Compound  Space group  Method  Remark  Result
Ba$_{0.5}$Sr$_{0.5}$Zr$_{0.75}$Hf$_{0.25}$O$_{3}$/PbZr$_{0.25}$Ti$_{0.75}$O$_{3}$ heterojunction grown on Ba$_{0.5}$Sr$_{0.5}$Zr$_{0.75}$Hf$_{0.25}$O$_{3}$(001)  -  an ML model of a dielectric-dependent hybrid with spin–orbit coupling  this method failed a lab check  conduction band offset E$_{c}$(second layer) − E$_{c}$(first layer) -1.87 eV
tetragonal RuPd$_{3}$Cu$_{4}$ intermetallic  I4/mmm, no. 139  ML-r²SCAN  -  plasma energy 4.18 eV
VRh4Ga2Sn  P4/mmm  ML-r²SCAN  -  heat of formation -0.56 eV per atom
YScO$_{3}$(110) (Pnma) on an InS(101) (Pnnm) substrate  -  ML-r²SCAN+rVV10 with HSE06 band edges  -  valence band offset E$_{v}$(film) − E$_{v}$(substrate) -2.01 eV